Machine-learning estimates, not calculations

When R-3m CuAlO2(11-20) on Cmcm Sr2Ta2O7(010) is calculated with ML-estimated r²SCAN+rVV10, the work of separation per unit area is 0.97 J/m^2.
When P63/mmc MoS2(0001) on Pbcm PbO(100) is calculated with ML-estimated r²SCAN+rVV10, the work of separation per unit area is 0.3 J/m^2.
We ran ML-estimated r²SCAN+rVV10 on tetragonal Ga2Te5 (101)/tetragonal MgGeP2 (110) and found that its work of separation per unit area is 1 J/m^2.
When tetragonal ZnCN2 (110)/tetragonal SmSF (001) is calculated with ML-estimated r²SCAN+rVV10, the work of separation per unit area is 0.43 J/m^2.
We ran ML-estimated r²SCAN+rVV10 on orthorhombic LiB3O5 (100)/orthorhombic GdAlO3 (001) and found that its work of separation per unit area is 2.11 J/m^2.
We ran ML-estimated r²SCAN+rVV10 on the Al (111)/Ta-terminated TaN (10−11) (tungsten carbide structure) interface (remark: this method has passed no lab check, and failed one on pairs that react) and found that its interface separation energy is 3.41 J/m^2.
When TaN (10-10) (P-6m2)/hexagonal MgMoN2 (10-12) is calculated with ML-estimated r²SCAN+rVV10 (remark: this method failed a lab check: work of separation), the work of separation per unit area is 1.74 J/m^2.
When cubic Si (111)/tetragonal CaZnF4 (101) is calculated with ML-estimated r²SCAN+rVV10, the work of separation per unit area is 1.66 J/m^2.
We ran ML-estimated r²SCAN+rVV10 on trigonal SrMg2Bi2 (0001)/cubic BeTe (111)B and found that its work of separation per unit area is 0.97 J/m^2.
When cubic CaSe (100)/cubic SiC2N4 (100) is calculated with ML-estimated r²SCAN+rVV10, the work of separation per unit area is 0.79 J/m^2.
When monoclinic Pt3Si (11-1)/cubic LaPb3 (110) is calculated with ML-estimated r²SCAN+rVV10, the work of separation per unit area is 2.56 J/m^2.
When Pm-3m TbZn(111) on Fm-3m ScSb(100) is calculated with ML-estimated r²SCAN+rVV10, the work of separation per unit area is 1.77 J/m^2.